These calculated values have been blurred a little, so none is exact.

When Al interstitial migration in HfO2 (hafnium dioxide) (Pca2_1, polar orthorhombic, singly positive) is treated with approximate HSE06 hybrid DFT, the ΔEm ([0 0 1] direction) is about 2.80 eV.
The approximate r2SCAN meta-GGA number for the ΔEm ([1 0 0] direction) of C migration by the interstitial mechanism in TiSi2 (Fddd, C54) is 0.67 eV.
Entry for Ag interstitial migration in In2O3 (indium sesquioxide) (Ia-3, bixbyite, singly positive): approximate r2SCAN meta-GGA migration barrier for 3D percolation = about 1.51 eV.
Density functional theory with approximate HSE06 hybrid DFT puts the migration barrier for 3D percolation for Cu interstitial migration in MgO (magnesia) (singly positive) at 0.10 eV.
In approximate HSE06 hybrid DFT, the ΔEm ([0 0 1] direction) associated with Mn migration by the interstitial mechanism in TiO2 (P42/mnm, rutile, charge +3, unpaired electrons: 4) is 0.49 eV.
For diffusion of Y-site Fe via Y vacancies in Y2O3 (yttrium(III) oxide) (Ia-3, bixbyite, triply negative, unpaired electrons: 5), the approximate HSE06 hybrid DFT migration barrier for 3D percolation is about 2.41 eV.
The migration barrier for 3D percolation obtained with approximate HSE06 hybrid DFT for Br interstitial migration in CaF2 (calcium difluoride) (Fm-3m, fluorite-type, singly positive) is about 1.14 eV.
With exchange and correlation described by approximate r2SCAN meta-GGA, the migration barrier for 3D percolation for diffusion of Ni-site In via Ni vacancies in Ni (nickel) is about 1.39 eV.
The approximate r2SCAN meta-GGA number for the migration barrier for 3D percolation of diffusion of B-site Ca via B vacancies in BN (boron nitride) (F-43m, zinc-blende, net charge -4) is 3.8 eV.
We consider Fe interstitial migration in La2O3 (lanthanum(III) oxide) (P-3m1, hexagonal, triply positive, unpaired electrons: 5) (remark: The lowest form's or the saddle's largest moves, in the smaller cell and then in HSE06, add up to over 0.8 Å, so HSE06's value is less sure), for which the approximate HSE06 hybrid DFT E_mig within the (0 0 1) plane is 0.62 eV.
For Br interstitial migration in BN (boron nitride) (P6_3/mmc, hexagonal, singly negative), the approximate HSE06 hybrid DFT E_mig within the (0 0 1) plane is 0.3 eV.
Note on Cu migration by the interstitial mechanism in Ga2O3 (C2/m, β-phase, charge +1): ΔEm ([0 1 0] direction) with approximate HSE06 hybrid DFT is about 0.28 eV.
Result for vanadium interstitial migration in HfSiO4 (hafnium orthosilicate) (I4_1/amd, zircon-type, doubly positive, unpaired electrons: 3), approximate HSE06 hybrid DFT level, ΔEm ([0 0 1] direction): about 1.08 eV.
